Estimates from a network trained on simulations for possibly hypothetical materials

[ML-r2SCAN, quasi-harmonic to first order] monoclinic Sc₂Zr₂Hf₅Si₃C₂ (No. 12): mean linear thermal expansion at 300 K by r2SCAN = 7 10⁻⁶/K
[ML-r2SCAN] hexagonal Mg₅Ir₆B₂ (No. 189): mean linear thermal expansion at 300 K = 9 ppm/K
[ML-r2SCAN] U5Re3C8 (P4/mbm): mean linear thermal expansion at 300 K = 6 ppm/K
[ML-r2SCAN+rVV10, quasi-harmonic to first order] hexagonal Li₃P (No. 194): mean linear thermal expansion at 300 K by r2SCAN = 23 10⁻⁶/K
[ML-r2SCAN, quasi-harmonic to first order] hexagonal In₂P (No. 189): mean linear thermal expansion at 300 K by r2SCAN = 22 10⁻⁶/K
[ML-r2SCAN] C4N4S3 (P-1): mean linear thermal expansion at 300 K = 25 ppm/K
[ML-r2SCAN+rVV10, quasi-harmonic to first order] orthorhombic Zn₂SrAs₂ (No. 62): mean linear thermal expansion at 300 K by r2SCAN = 15 10⁻⁶/K
[ML-r2SCAN, quasi-harmonic to first order] orthorhombic HfCaO (No. 63): mean linear thermal expansion at 300 K by r2SCAN = 10 10⁻⁶/K
[ML-r2SCAN] hexagonal Al₉Ru₃Si (No. 194): mean linear thermal expansion at 300 K = 9 ppm/K
[ML-r2SCAN, quasi-harmonic to first order] orthorhombic RhPtMn (No. 65): mean linear thermal expansion at 300 K by r2SCAN = 10 10⁻⁶/K
[ML-r2SCAN+rVV10, quasi-harmonic to first order] triclinic Mo₄KSe₂S₆ (No. 2): mean linear thermal expansion at 300 K by r2SCAN = 12 10⁻⁶/K
[ML-r2SCAN+rVV10, quasi-harmonic to first order] La6AgPo2Sb3As (Pm): mean linear thermal expansion at 300 K by r2SCAN = 10 10⁻⁶/K